# Predictions of a model fitted to DFT for known or invented materials

Sr2Ni3Ga4Sn (space group P-4m2) was studied in ML-r2SCAN, where its interband contribution to ε_2 at 1.25 eV equals 23.9.